| Formula | Space group | Method | Permittivity at 633 nm (ε2) |
|---|---|---|---|
| Nb2NiGa | P4/mmm | ML-r²SCAN | 20.3 |